Machine-learning estimates, not calculations

* Cu (111) coating on Ca-terminated CaZrO₃ (010): surrogate r²SCAN+rVV10 (remark: this method failed a lab check: a work of adhesion's change between two substrates) ideal work of separation (W_sep) 1.14 J m⁻²
* P6₃/mmc MnAs (101̄0)/Fm3̄m SrO (100): surrogate r²SCAN+rVV10 (remark: this method failed a lab check: work of separation) separation work 0.63 J m⁻²